Approximate values from a learned model for materials that may not exist.

| Crystal | Theory | Remark | Electron barrier [eV] |
|---|---|---|---|
| monolayer arsenene on TaSe2 | ML-r2SCAN+rVV10 with HSE06 band edges | this method failed a lab check | 1.68 |
| Hf(0001) contact to monolayer α-In$_2$Se$_3$ (tetrahedral In down) | ML-r2SCAN+rVV10 with HSE06 band edges | this method failed a lab check | 0.55 |
| Co(0001) contact to monolayer WSSe (Se side down) | ML-r2SCAN+rVV10 with HSE06 band edges | this method failed a lab check | 0.87 |
| monolayer PtTe2 on ZrTe2 | ML-r2SCAN+rVV10 with HSE06 band edges | this method failed a lab check | 0.88 |
| monolayer SnO on AuAl2(111) | ML-r2SCAN+rVV10 with HSE06 band edges | this method failed a lab check | 1.62 |
| VS$_2$ contact to monolayer PtTe$_2$ | ML-r2SCAN+rVV10 with HSE06 band edges | this method failed a lab check | 0.91 |
| Os(10$\bar{1}$0) contact to monolayer Bi$_2$Te$_3$ | ML-r2SCAN+rVV10 with HSE06 band edges | this method failed a lab check | -0.48 |
| Sn(101) contact to monolayer antimonene | ML-r2SCAN+rVV10 with HSE06 band edges | this method failed a lab check | 0.74 |
| Sn(101) contact to monolayer MoSSe (S side down) | ML-r2SCAN+rVV10 with HSE06 band edges | this method failed a lab check | 0.38 |
| TiC(100) contact to monolayer BiOCl | ML-r2SCAN+rVV10 with HSE06 band edges | this method failed a lab check | -0.08 |
| TiSe$_2$ contact to monolayer MoS$_2$ | ML-r2SCAN+rVV10 with HSE06 band edges | this method failed a lab check | 1.24 |
| Au(111) contact to monolayer HfS$_2$ | ML-r2SCAN+rVV10 with HSE06 band edges | this method failed a lab check | 0.31 |